Calculated results with some random noise added

## monoclinic HfO2, interstitial Cu atom paired with Sr occupying one Hf site at nearest-neighbour distance
approximate HSE06 results
remark: the host may rearrange around Sr_Hf–Cu_i(-3)
energy of the -1/-3 transition below the conduction band bottom: 0.49 eV

## HfZrO4 in Pc, Al occupying one Zr site and a single Si atom replacing Hf side by side, an ordered alloy
approximate HSE06 results
remark: some electrons of Al_Zr–Si_Hf(-2) may be the host's own; some electrons of Al_Zr–Si_Hf(-3) may be the host's own
transition level below conduction band (-2/-3): -0.12 eV

## monoclinic ZrO2, F on the O site paired with the Zr vacancy
approximate HSE06 results
remark: the host may rearrange around F_O–v_Zr(0); F_O–v_Zr can rearrange into a lower defect
E_C − ε(0/-3): 3.69 eV

## alpha-quartz SiO2 in P3221, Ge_Si substitutional defect next to B substituting for Si
approximate HSE06 results
E_C − ε(0/-1): 5.93 eV